CdMn₅Se₆ [C2/m, no. 12] by ML-r2SCAN → ωLO,max at Γ 220 cm-1
Hf₂PtFe₃ [R3̄m, no. 166] by ML-r2SCAN → Drude plasma energy (maximum over directions) 3.24 eV
ordered Sc₂Te₀.₅Se₁.₅N [I4̄3m, no. 217] by ML-r²SCAN+rVV10 → universal anisotropy factor AU 0.61
LaInMg [Cmcm, no. 63] by ML-r2SCAN → R(550 nm) 59.3 %
LiF (001) with a Pb (111) overlayer by ML-r²SCAN+rVV10 (remark: this method failed a lab check) → contact angle 116 degrees
Ga4BiRu [P3m1] by ML-r2SCAN → hyperbolic spectral bandwidth Δ(ħω) 0.000 eV
Sr₃Ga₈ [Immm, no. 71] by ML-r2SCAN → D(EF) 0.321 per eV per atom
LaSb₃ [R3̄m, no. 166] by ML-r²SCAN+rVV10 → density 6.83 g/cm³
Mn5NiRh4 [Pmmm], (100) surface by ML-r2SCAN → direction-averaged surface stress (tensile positive) 1.42 N/m
Na₄PtHfO₆ [P312, no. 149] by ML-r²SCAN with spin–orbit coupling → valence-band spin splitting 56.08 meV
Cs₂ZrAs₂O₆ [P3̄m1, no. 164] by ML-r2SCAN → phonon contribution to the Helmholtz free energy (T = 100 K) 49.9 meV per atom
ordered Mg₀.₅Zn₀.₅O [P3m1, no. 156], H interstitial by ML-HSE06 (remark: further charges may be stable) → E_CBM - E(+/0) 0.09 eV
Sc₃InN (110) (Pm3̄m) deposited on Bi₂O₂Te (112) (I4/mmm) by ML-r²SCAN+rVV10 → interface dipole -1.08 eV
ordered Zr₀.₅Ti₁.₅Sb [C2/m, no. 12] by ML-r2SCAN → real part ε1 of the complex permittivity for 633 nm light 2.3
BaPdZnSi [R3m, no. 160] by ML-r2SCAN → imaginary dielectric function ε2 (interband only) at 1.5 eV 14.0
CoAsNb [P2₁3, no. 198] by ML-r2SCAN → Pugh's ductility index (B/G) 2.33